{"formula": "C15 YNi2(111)/antiperovskite K3OI(100) interface", "xc": "ML-r²SCAN+rVV10 with HSE06 band edges", "remark": "this method failed a lab check", "electron barrier [eV]": -0.22}
{"formula": "AgAuRhSe4Sn", "sg": "R3m", "xc": "ML-DFT-r2SCAN", "bulk modulus [GPa]": 73}
{"formula": "In3RhSbSc3Ta4", "sg": "I422", "xc": "ML-DFT-r2SCAN", "shear modulus [GPa]": 56}
{"formula": "In(101)/Ta2Si(112) (CuAl2 type) interface", "xc": "ML-r²SCAN+rVV10", "remark": "this method failed a lab check", "work of separation [J/m²]": 2.37}